Within ML-r²SCAN+rVV10, ordered In₀.₇₅Ga₀.₂₅P (P4̄3m, No. 215) is found to have a modulus of rigidity (G) of 38 GPa.
Within ML-DFT-r2SCAN, Pd₈Pt₂Ga (I222, No. 23) is found to have a modulus of rigidity (G) of 49 GPa.
Within ML-DFT-r2SCAN, Ga₄FeNi (P4/mcc, No. 124) is found to have a modulus of rigidity (G) of 50 GPa.
Within ML-r²SCAN+U, TlSbO₂ (P321, No. 150) is found to have a modulus of rigidity (G) of 10 GPa.
Within ML-DFT-r2SCAN, YNi₄Cu (Cmmm, No. 65) is found to have a modulus of rigidity (G) of 73 GPa.
Mo2InF6 (Fm-3m) was studied in ML-r²SCAN+U, where its modulus of rigidity (G) equals 10 GPa.
Y5Te7 (C2/m) was studied in ML-r²SCAN+rVV10, where its modulus of rigidity (G) equals 27 GPa.
Ba₆Zn₃Ge₈Te₆ (R3, No. 146) was studied in ML-r²SCAN+rVV10, where its modulus of rigidity (G) equals 21 GPa.
NiInO2 (R-3m) was studied in ML-r²SCAN+U, where its modulus of rigidity (G) equals 53 GPa.
Within ML-DFT-r2SCAN, Hf6Zr3N (P63/mcm) is found to have a modulus of rigidity (G) of 67 GPa.
CeSc6MnCo16 (P-62m) was studied in ML-DFT-r2SCAN, where its modulus of rigidity (G) equals 44 GPa.
Within ML-DFT-r2SCAN, Zr2Be3Si (Fmmm) is found to have a modulus of rigidity (G) of 117 GPa.
Within ML-r²SCAN+rVV10, RbScTeH₂Se (P6̄m2, No. 187) is found to have a modulus of rigidity (G) of 17 GPa.
BaZn₂(AsO₄)₂ (R3̄, No. 148) was studied in ML-DFT-r2SCAN, where its modulus of rigidity (G) equals 37 GPa.
Within ML-DFT-r2SCAN, MgNbCoIr (P2₁/c, No. 14) is found to have a modulus of rigidity (G) of 80 GPa.
Within ML-DFT-r2SCAN, AsTeS₂ (P1, No. 1) is found to have a modulus of rigidity (G) of 3.9 GPa.
CuMg₂O₃ (Immm, No. 71) was studied in ML-r²SCAN+U, where its modulus of rigidity (G) equals 102 GPa.
Ba₆Zr₅Ga₃Ag₉Mo (P3m1, No. 156) was studied in ML-DFT-r2SCAN, where its modulus of rigidity (G) equals 18 GPa.
Within ML-DFT-r2SCAN, MgVRhIr (P4mm) is found to have a modulus of rigidity (G) of 87 GPa.
Within ML-DFT-r2SCAN, PrLu₆InCo₄ (Imma, No. 74) is found to have a modulus of rigidity (G) of 40 GPa.
Within ML-DFT-r2SCAN, Zr₂In₇Ge₄Se (R3̄m, No. 166) is found to have a modulus of rigidity (G) of 28 GPa.
Within ML-DFT-r2SCAN, Zr₆Pd₂Cu (I4/mmm, No. 139) is found to have a modulus of rigidity (G) of 47 GPa.
Cs2Se (R-3m) was studied in ML-r²SCAN+rVV10, where its modulus of rigidity (G) equals 4.8 GPa.
Within ML-DFT-r2SCAN, Sc₃₆ZrSi₁₇C₁₈ (P6̄m2, No. 187) is found to have a modulus of rigidity (G) of 84 GPa.